Estimates from a network trained on simulations for real and hypothetical materials (not calculations):

## Ga2Mg3La in C2/m, monoclinic
ML-DFT (r2SCAN) results
optical absorption per unit volume of a small spherical particle in water between 400 and 700 nm: 13.1 μm²/μm³

## CuCrTiS4 in P4122
ML-r²SCAN+rVV10 results
ratio of bulk to shear moduli (K/G): 2.26